Surrogate-model predictions

gallium arsenide (GaAs), Ca–Zn defect pair (Ca$_{Ga}$–Zn$_{Ga}$) by ML-estimated DFT-HSE06 → binding energy (positive if they attract) (between neutral defects) 0 eV
monoclinic hafnium oxide in P2$_{1}$/c, monoclinic, Br–P defect pair (Br$_{O}$–P$_{Hf}$) by ML-predicted DFT-HSE06 (remark: shallow levels aren't counted) → transition level above valence band (+4/+2) 0.58 eV
alpha-alumina, Be–vacancy defect pair (Be$_{Al}$–V$_{Al}$) by ML-estimated DFT-HSE06 (remark: shallow levels aren't counted) → transition level above valence band (-3/-4) 2.92 eV